Estimated by a model fitted to DFT

Crystal & Symmetry & System & Theory & Result \\
\hline
monoclinic HfO2 & P21/c & Se on O's site next to interstitial Fe & ML-hybrid DFT (HSE06) & binding energy (positive if they attract) (between neutral defects) 0.45 eV \\
wurtzite GaN & P63mc & Ag on Ga's site next to Y on Ga's site & estimated hybrid DFT (HSE06) & binding energy (positive if they attract) (Ag_Ga(-2) + Y_Ga(0) → Ag_Ga–Y_Ga(-2)) 0.09 eV \\